Machine-learning estimates for real and hypothetical materials (not calculations):

[ML-HSE06 hybrid DFT] Sr2GeO4 (P2_1/c, #14), (10-1) surface, from the bulk band edges: E_vac − E_VBM = 6.93 eV
[ML-r2SCAN meta-GGA] Na3Ge3TaZr2O14 (P1), (101) surface: surface energy γ = 1.09 J/m2
[ML-r2SCAN meta-GGA] a-SiO2/(Ca,Ta)Ox/a-HfO2 (Ca:Ta = 50:50 in the interlayer) (remark: a learned potential made the glass; this method failed a lab check; the HfO2 is largely crystalline): gate threshold voltage shift = -0.472 V
[an ML model of a dielectric-dependent hybrid with spin–orbit coupling] La0.5Bi0.5Ga0.5Y0.5O3/K0.5Ag0.5NbO3 on SrTiO3(001) (remark: this method failed a lab check): ΔEc (K0.5Ag0.5NbO3 relative to La0.5Bi0.5Ga0.5Y0.5O3) = -1.84 eV